{"compound": "cubic CuSe2", "space_group": "Pa-3, cubic", "system": "neutral Se monovacancy (VSe), Se-rich growth conditions", "method": "ML-r²SCAN", "formation energy [eV]": 0.6}
{"compound": "hexagonal BaZn(GaO3)F", "space_group": "P-6, hexagonal", "system": "substitutional C on the O site (CO), at the defect's most favorable μ limit", "method": "ML-r²SCAN with HSE06 band edges", "remark": "further charges may be stable", "formation energy with Fermi level in mid gap [eV]": 4.4}
{"compound": "cubic Ga", "space_group": "Fm-3m, cubic", "system": "dilute Mn dopant", "method": "ML-r²SCAN", "heat of solution from its element [eV]": -0.3}
{"compound": "triclinic Y7Mn8TiTe8O48", "space_group": "P-1, triclinic", "method": "ML-r²SCAN+U", "hole mass [m_e]": 11}
{"compound": "amorphous Si51La27Al22 oxynitride with 13% N", "method": "ML-r²SCAN", "remark": "a learned potential made the glass", "static dielectric constant": 11}
{"compound": "orthorhombic Zn4Bi6TeSe6O6", "space_group": "Imm2, orthorhombic", "system": "(110) surface plane, from the bulk band edges", "method": "ML-r²SCAN", "ionization energy [eV]": 5.2}
{"compound": "rhombohedral ZrSnN2", "space_group": "R3m, rhombohedral", "system": "Zr monovacancy (VZr), at the defect's most favorable μ limit", "method": "ML-r²SCAN with HSE06 band edges", "remark": "further charges may be stable", "formation energy with Fermi level in mid gap [eV]": 3.0}
{"compound": "monoclinic La2BaScBi4", "space_group": "P2/m, monoclinic", "method": "ML-r²SCAN+rVV10", "plasma frequency [eV]": 2.5}
{"compound": "Ni4PtSe8", "space_group": "C2/m", "method": "ML-HSE", "predicted band gap [eV]": 0.0}
{"compound": "non-crystalline 81.7SiO2–11.2B2O3–5.3Al2O3–1.8Na2O (mol%)", "method": "ML-r²SCAN with HSE06's shift", "remark": "a learned potential made the glass; this method failed a lab check", "predicted Tauc gap [eV]": 7.6}
{"compound": "Ba4Te4AsAu5", "space_group": "I4mm", "method": "ML-r²SCAN", "mean lattice thermal conductivity with one isotope of each element at 300 K by the Boltzmann equation in r2SCAN [W/(m K)]": 0.5}
{"compound": "InGaAs2(001) [P-4m2] [zincblende (100)]/bismuth vanadate (11-1) [C2/c] heterojunction, coincidence cell 2", "method": "ML-r²SCAN+rVV10 with HSE06 band edges", "valence offset (film less substrate) [eV]": 2.6}
{"compound": "trigonal BaCaSiO4", "space_group": "P3m1, trigonal", "system": "(01-13) surface plane", "method": "ML-r²SCAN", "ionization energy [eV]": 4.7}
{"compound": "β-Ga2O3/β-Al1.25Ga0.75O3 on β-Al0.5Ga1.5O3(−201)", "method": "an ML model of a dielectric-dependent hybrid + spin-orbit coupling", "remark": "this method failed a lab check", "hole barrier from the first layer into the second [eV]": 0.3}
{"compound": "CdS1−xTex (x = 0.625)/CdSe1−xTex (x = 0.75) interface, pseudomorphic on CdTe(001)", "method": "ML-HSE06 + spin-orbit coupling", "remark": "this method failed a lab check", "hole barrier from the first layer into the second [eV]": -0.1}
{"compound": "hexagonal K3Sb", "space_group": "P63/mmc, hexagonal", "method": "ML-r²SCAN+rVV10, quasi-harmonic to first order", "mean linear thermal expansion at 300 K by r2SCAN [10⁻⁶/K]": 28}
{"compound": "Sr2Sn", "space_group": "Pnma", "system": "Li on Sr's site, in the growth that favours it most", "method": "ML-r²SCAN with HSE06 band edges", "remark": "further charges may be stable", "formation energy with Fermi level in mid gap [eV]": 0.4}
{"compound": "amorphous Si96Nb4 oxide", "method": "ML-r²SCAN+rVV10", "remark": "a learned potential made the glass", "formation energy [eV/atom]": -3.0}
{"compound": "amorphous Zr60Hf34Si6 oxynitride with 50% N", "method": "ML-r²SCAN", "remark": "a learned potential made the glass", "static dielectric constant": 27}
{"compound": "titanium digermanide/cadmium telluride (001) stack", "method": "ML-r²SCAN", "interface energy [J/m²]": 0.9}
{"compound": "triclinic Ba2GaO2N", "space_group": "P-1, triclinic", "method": "ML-r²SCAN", "remark": "without LO-TO splitting", "highest zone-center phonon frequency [cm-1]": 684}
{"compound": "Ag2BaS2(0001) [P-3m1]/Ag2SiS3(001) [P21/c] heterojunction", "method": "ML-r²SCAN+rVV10 with HSE06 band edges", "valence offset (film less substrate) [eV]": 0.3}
{"compound": "β-W", "system": "dilute Pt dopant", "method": "ML-r²SCAN", "heat of solution from its element [eV]": -0.1}
{"compound": "KTaO3/Ba0.5Pb0.5SnO3 on PbZrO3(001)", "method": "an ML model of a dielectric-dependent hybrid + spin-orbit coupling", "remark": "this method failed a lab check", "electron barrier from the first layer into the second [eV]": -0.6}